Machine-learning estimates, not calculations

surrogate HSE06 gives the La_Hf substitutional defect immediately neighbouring one Se atom in place of a host O atom in monoclinic HfO2 [P21/c] a binding energy of the +5 complex of 1.75 eV.

surrogate r2SCAN predicts that interstitially diffusing Bi in charge state +2 in SiC (4H) has a hopping barrier for long-range diffusion of 2.57 eV.

ML-HSE06 gives the 1NN complex of an extra Na atom between lattice sites with a single Na interstitial in alpha-quartz SiO2 [P3221] (remark: shallow levels aren't counted) a transition level above valence band (+2/0) of 5.13 eV.

surrogate HSE06 predicts that Be at an Al site paired with Cl replacing an O atom in corundum (Al2O3) (remark: shallow levels aren't counted) has a CBM-referenced depth of ε(+2/+1) of 7.32 eV.

ML-HSE06 gives an Ag atom occupying a Si site next to a C interstitial in silicon a binding energy (positive if they attract) (Ag_Si(0) + C_i(+1) → Ag_Si–C_i(+1)) of 1.38 eV.

ML-predicted HSE06 predicts that the nearest-neighbour configuration of one Al atom in place of a host Zr atom and the W_Zr substitutional defect in monoclinic ZrO2 has a complex binding energy, Al_Zr(-1) + W_Zr(0) → Al_Zr–W_Zr(-1) of 0.11 eV.

ML-estimated r2SCAN predicts that Se on the O site paired with a O vacancy with charge +2 in quartz-type GeO2 has a migration enthalpy of 2.91 eV.